# A fitted model's guesses (not simulated directly)

According to ML-r2SCAN+rVV10, Be3PTe (space group P21/m) (remark: probably metallic, and in good metals electrons carry most of the heat) has a κL,min of 1.0 W/(m K).